Task: estimate the ML-DFT (r2SCAN) result for Rh₄Al₁₈YBa (No. 57).
Answer: bulk resistivity at room temperature 40 μΩ·cm

Q: What does ML-r²SCAN with HSE06 band edges give for a Ge-for-S substitution (GeS) in USr₂Rb₃S₆ (No. 12) (in the growth that favours it most) (remark: further charges may be stable)?
A: The defect formation energy E^f for a mid-gap Fermi level is 2.7 eV.

Q: What does ML-r²SCAN+rVV10 give for BiBa₄AsN (No. 63)?
A: The bare plasma frequency ωpl is 1.8 eV.

Q: What does ML-DFT (r2SCAN) give for a (120)-oriented surface of NbTi₂InZn₂O₁₀ (No. 57)?
A: The γ_surf is 0.9 J m-2.

Task: estimate the ML-DFT (r2SCAN) result for GaPdMgCa (No. 12).
Answer: enthalpy of formation -0.6 eV per atom

Task: estimate the ML-r²SCAN+rVV10 with HSE06 band edges result for the diamond-structured C(110)/Fe(110) interface.
Answer: ΦBn 4.0 eV

Q: What does ML-DFT (r2SCAN) give for Ir₂AuH₆ (No. 225)?
A: The enthalpy of formation is 0.1 eV per atom.

Task: estimate the ML-r²SCAN with HSE06 band edges result for Gd₅Si₃/β-Ga₂O₃(100) (remark: this method failed a lab check; 4f levels left out).
Answer: ΦBn 0.1 eV

Task: estimate the ML-DFT (r2SCAN) result for silver perrhenate (No. 88).
Answer: modulus of rigidity (G) 13 GPa

Q: What does ML-r²SCAN+rVV10 with HSE06 band edges give for S on Ca's site in Ca4Bi2S (I41/acd) (in the growth that favours it most) (remark: further charges may be stable)?
A: The defect formation energy E^f for a mid-gap Fermi level is 2.3 eV.

Q: What does ML-DFT (r2SCAN) give for a (001)-oriented surface of Sc₃O₂S₂ (No. 12)?
A: The γ_surf is 0.7 J m-2.

Task: estimate the ML-r²SCAN+rVV10 result for a (001)-oriented surface of PtCa₂O₄ (No. 74).
Answer: γ_surf 1.3 J m-2

Task: estimate the ML-r²SCAN, quasi-harmonic to first order result for VTiTbN₄ (No. 160).
Answer: αV/3 at 300 K (r2SCAN) 8 ppm/°C

Q: What does an ML model of a dielectric-dependent hybrid+SOC give for β-Ga₂O₃/β-In₀.₅Ga₁.₅O₃, (010) orientation, at the in-plane lattice constant of β-In₀.₂₅Ga₁.₇₅O₃ (remark: this method failed a lab check)?
A: The valence-band offset (first layer minus the second layer) is 0.0 eV.

Task: estimate the ML-r²SCAN+rVV10 result for Rh₂Pt₃Pd₆NiSe₂₄ (No. 12).
Answer: predicted band-gap energy 0.0 eV

Q: What does ML-r²SCAN with HSE06 band edges give for PdGe/InGaP₂(001) (remark: this method failed a lab check)?
A: The ΦBn is 1.0 eV.

Q: What does ML-DFT (r2SCAN) give for Rh₂₁Ga₂ScZr₄₉ (No. 186)?
A: The B0 is 128 GPa.

Task: estimate the ML-r²SCAN+rVV10 result for a (101̄0)-oriented surface of Al₂Mg₂Te₅ (No. 164).
Answer: ionization potential (IP) 5.1 eV

Q: What does ML-r²SCAN+rVV10 give for the ZrSiS–PdSe₂ monolayer interface?
A: The work of adhesion W_adh for rigid separation is 0.3 J m-2.

Task: estimate the ML-r²SCAN+rVV10 with HSE06 band edges result for a Nb-for-Mo substitution (NbMo) in ordered MoSe₁.₅S₀.₅ (No. 156) (in the growth that favours it most) (remark: further charges may be stable).
Answer: defect formation energy E^f for a mid-gap Fermi level -0.3 eV

Task: estimate the ML-r²SCAN+rVV10 result for SnZnTl₂Se₄ (No. 121).
Answer: hole effective mass mp* 0.5 m₀

Q: What does ML-r²SCAN with HSE06 band edges give for TiRe/InP(100) (remark: this method failed a lab check)?
A: The ΦBn is 0.3 eV.

Task: estimate the ML-r²SCAN with hybrid band edges result for amorphous La0.6Hf0.4O1.7 on Ge (remark: a learned potential made the glass; this method failed a lab check).
Answer: conduction-band offset (insulator minus the semiconductor) 2.9 eV

Task: estimate the ML-r²SCAN+rVV10 with HSE06 band edges result for a Te-on-Zn antisite defect (TeZn) in ordered Mg₀.₈Zn₀.₂Te (No. 160) (remark: further charges may be stable).
Answer: (0/+1) level relative to the valence band maximum 0.6 eV

Task: estimate the ML-r²SCAN+U result for NiSbPO4 (Pbam).
Answer: enthalpy of formation -1.8 eV per atom

Task: estimate the ML-DFT (r2SCAN) result for Mn2Ir4GaTi (P4/mmm).
Answer: modulus of rigidity (G) 113 GPa

Task: estimate the ML-r²SCAN+rVV10 with HSE06 band edges result for R-3 La4Ti3O12(0001) on P212121 BaSiO3(001).
Answer: valence-band offset (film minus the substrate) 0.6 eV

Q: What does ML-DFT (r2SCAN) give for AgPZn (Aem2)?
A: The static dielectric constant ε0 is 20.

Task: estimate the ML-DFT (r2SCAN) result for the interface between TiSi and ZrO₂ (remark: a learned potential made the glass).
Answer: work of adhesion Wad for rigid separation 2.5 J m-2

Task: estimate the ML-r²SCAN with HSE06 band edges result for a Co-for-Al substitution (CoAl) in AlScLa₂O₆ (No. 14) (remark: further charges may be stable).
Answer: (0/+1) level relative to the valence band maximum 1.4 eV

Q: What does ML-r²SCAN+rVV10 give for a-InPSeS (atomic ratio In:P:Se:S = 4:46:27:23) (remark: a learned potential made the glass)?
A: The density (d) is 3.2 g/cm3.

Q: What does ML-DFT (r2SCAN) give for the interface between crystalline Mo₃LuN₄ and Al₂O₃ (remark: a learned potential made the glass)?
A: The work of adhesion Wad for rigid separation is 1.7 J m-2.